# Learned estimates of DFT results (not first-principles results)

crystal, symmetry, functional, highest infrared-active longitudinal optical mode frequency [cm⁻¹]
K9Hg5TlTe5, I-4, ML-r2SCAN+rVV10 and r2SCAN, 150